Machine-learning estimates for known or invented materials (not calculations)

We ran ML-r²SCAN+rVV10 on Bi2RuO5 [No. 14] and found that its bulk modulus is 72 GPa. When Fe3Nb2O8 [No. 15] is calculated with ML-evGW0, the predicted band gap is 1.81 eV. We ran ML-r²SCAN on Sc4GeS3 [No. 139] and found that its bulk modulus is 97 GPa. When CaMg2MoN4 [No. 31] is calculated with ML-r²SCAN, the predicted band gap is 3.28 eV.